Note: every value here is a machine-learned estimate of the named method's result; none was calculated or measured. Some random noise has been added.

The surrogate r2SCAN prediction for the interfacial dopant segregation energy of one Be atom in place of a host Si atom at the plane of contact between PtGe and Si(111) (remark: an idealized interface) is about -1.61 eV.
Density functional theory with surrogate r2SCAN puts the segregation energy (final minus initial energy as the dopant leaves the semiconductor interior for the best interface site) for an interstitial Al atom at the buried interface of Ca-covered Si(110) (remark: an idealized interface) at -2.90 eV.
The value we adopt for the surrogate r2SCAN+rVV10 work of separation of the TiN(001)/CoSi(110) (FeSi structure) interface with H at 0.33 monolayer coverage (remark: this method has passed no lab check, and failed one on pairs that react) is 0.62 J/m².
[surrogate r2SCAN] The relaxed adhesion energy (work per area to split the interface, minimized over which surface keeps the impurity) for the NiAl(110)-on-Y-ended aluminium diboride-type YB2(11-21) interface carrying an amount of C equivalent to 1/2 ML (remark: not checked against measurements) is 1.1 J/m2.
Entry for interstitial C adjacent to a single Hf interstitial in litharge-type SnO (remark: all defects neutral): surrogate HSE06 defect-pair binding energy = 1.3 eV.
Our surrogate HSE06 estimate of the binding energy (drop in energy from two distant neutral defects to one neutral pair) for the nearest-neighbour pair of substitutional B on the Si site and Cu at a site normally held by Si in SiGe is about 0.3 eV.
With exchange and correlation described by surrogate r2SCAN+rVV10, the relaxed adhesion energy (work per area to split the interface, minimized over which surface keeps the impurity) for the Sn(100)-on-RuSi(110) (caesium chloride structure) interface carrying 3.5e14 atoms/cm² of Al (remark: this method has passed no lab check, and failed one on pairs that react) is 2.1 J/m².
We consider an interface between ScPd3 and Si(001) containing substitutional C on the Si site (remark: an idealized interface), for which the surrogate r2SCAN bulk-to-interface transfer energy (dopant energy at the best interface site minus that in the semiconductor) is -0.18 eV.
